These calculated values have been blurred a little, so none is exact

compound, symmetry, case, method, remark, result
alpha-quartz GeO2, P3121, P on Ge's site next to P on Ge's site, approximate HSE06 hybrid DFT, -, E_bind (positive = bound) for EF at midgap -1.32 eV
sapphire (Al2O3), -, Ca–Si complex (Ca_Al–Si_Al), approximate HSE06 hybrid DFT, some electrons of Ca_Al–Si_Al(-4) may be the host's own; the host may rearrange around Ca_Al–Si_Al(-4); some electrons of Si_Al(-3) may be the host's own, E_bind (positive = bound) for EF at the CBM -0.39 eV
GaAs, "F-43m, cubic", "Ga-vacancy-assisted migration of Ga-site B, zinc-blende, triply negative", approximate r2SCAN meta-GGA, -, migration barrier in all three dimensions 2.9 eV
beta-Ga2O3, -, N–Zn complex (N_O–Zn_Ga), approximate HSE06 hybrid DFT, the host may rearrange around N_O–Zn_Ga(+4), ε(4+/3+) − Ev 0.61 eV
rhombohedral LaAlO3, R-3c, Ca on La's site next to Sr on La's site, approximate HSE06 hybrid DFT, -, E_bind (positive = bound) for neutral defects -0.43 eV
diamond-cubic Ge, -, As–H complex (As_Ge–H_i), approximate HSE06 hybrid DFT, -, E_bind (positive = bound) for EF at midgap 0.4 eV
α-quartz SiO2, -, P–P complex (P_Si–P_Si), approximate HSE06 hybrid DFT, the host may rearrange around P_Si–P_Si(-2), E_bind (positive = bound) for P_Si′ + P_Si′ ⇌ (P_Si-P_Si)′′ 0.63 eV
2H-MoS2, "P6_3/mmc, hexagonal", Cl–vacancy complex (Cl_S–Vac_Mo), approximate HSE06 hybrid DFT, -, E_bind (positive = bound) for neutral defects 2.62 eV
diamond cubic Si, "Fd-3m, cubic", B–P complex (B_Si–P_Si), approximate HSE06 hybrid DFT, -, E_bind (positive = bound) for B_Si′ + P_Si^{•} ⇌ (B_Si-P_Si)^{×} 0.35 eV
4H-SiC, "P6_3mc, hexagonal", B–Ge complex (B_Si–Ge_Si), approximate HSE06 hybrid DFT, -, E_bind (positive = bound) for neutral defects 0.38 eV
zincblende GaSb, "F-43m, cubic", Be–Ga complex (Be_Ga–Ga_Sb), approximate HSE06 hybrid DFT, Ga_Sb(0) may not be converged, E_bind (positive = bound) for Be_Ga′ + Ga_Sb^{×} ⇌ (Be_Ga-Ga_Sb)′ -0.24 eV
cubic Sc2O3, "Ia-3, cubic", Mg–N complex (Mg_Sc–N_O), approximate HSE06 hybrid DFT, -, E_bind (positive = bound) for Mg_Sc′ + N_O^{••••} ⇌ (Mg_Sc-N_O)^{•••} 1.44 eV
wurtzite GaN, P63mc, Al on Ga's site next to F on N's site, approximate HSE06 hybrid DFT, -, E_bind (positive = bound) for Al_Ga^{×} + F_N^{×} ⇌ (Al_Ga-F_N)^{×} 0 eV
cubic Y2O3, Ia-3, Al on Y's site next to F on O's site, approximate HSE06 hybrid DFT, -, E_bind (positive = bound) for neutral defects 1.24 eV
HfO2, Pca21, vacancy of O next to a vacancy of O, approximate HSE06 hybrid DFT, -, E_bind (positive = bound) for Vac_O^{•} + Vac_O^{•} ⇌ (Vac_O-Vac_O)^{••} -0.01 eV
MgO, "Fm-3m, cubic", "interstitial Pt diffusion, rock-salt, net charge 0", approximate r2SCAN meta-GGA, -, migration barrier in all three dimensions 0.63 eV